Crystal	Space group	Case	Theory	Remark	Result
Mg₄Ag₃	I4/mmm	-	ML-r2SCAN	-	estimated bandgap energy 0.00 eV
amorphous W79Ga21 oxynitride with 79% N	-	-	ML-r²SCAN+rVV10	a learned potential made the glass	mass density 8.65 g/cm3
interface between Hf (0001) and B-terminated aluminium diboride-type ScB₂ (112̄1)	-	-	ML-r²SCAN+rVV10	this method failed a lab check	W_sep 5.18 J/m2
BaMg₂Sn₂	P4/nmm	-	ML-r2SCAN	-	resistivity ρ at 300 K 30.2 μΩ-cm
Co₂MnSi (111) (Fm3̄m) grown on ZrO₂ (110) (Fm3̄m)	-	-	ML-r²SCAN+rVV10	this method failed a lab check	W_sep 2.47 J/m2
Pb₃Mo/a-HfO₂ interface, with 4.5 O/nm² at the interface	-	-	ML-r2SCAN	a learned potential made the glass	unrelaxed work of separation 2.02 J/m2
RaCd₂Si₃O₉	P1̄	-	ML-r2SCAN	-	bulk modulus B0 83 GPa
V₃Tl/a-Al₂O₃ interface	-	-	ML-r2SCAN	a learned potential made the glass; this method failed a lab check	effective workfunction Φ_eff 4.02 eV
glassy tin tungsten titanium oxide (Sn₀.₄₄W₀.₃₂Ti₀.₂₄O₂.₃₂)	-	-	ML-r²SCAN with HSE06's shift	a learned potential made the glass; this method failed a lab check	estimated Tauc gap 3.86 eV
Mg₂Ti₃In₂Ni₁₂Au₃	Im3̄m	-	ML-r²SCAN, quasi-harmonic to first order	-	r²SCAN orientation-averaged coefficient of linear thermal expansion at 300 K 13.0 ppm/°C
NbOFBrCl	C2	-	ML-r²SCAN+rVV10	-	estimated bandgap energy 2.55 eV
NaSrMnCrGaO₆	P1̄	-	ML-r²SCAN+U and HSE06	-	static dielectric constant κ 13.7
Mg₂Cd₂TeSe₃	C2	Li(Cd) center	ML-r²SCAN+rVV10 with HSE06 band edges	further charges may be stable	(0/−1) thermodynamic transition level above the valence band edge 0.56 eV
Ti3Pt on BP(110)	-	-	ML-r2SCAN	-	energy per unit interface area 0.55 J/m2
glassy zirconium lanthanum hafnium oxide (Zr₀.₅₇La₀.₃Hf₀.₁₃O₁.₈₅)	-	-	ML-r²SCAN+rVV10	a learned potential made the glass	formation energy per atom (E_form) -3.73 eV atom⁻¹
AuCuS	Cmcm	neutral Cu vacancy, Cu-rich	ML-r2SCAN	-	defect formation energy 0.41 eV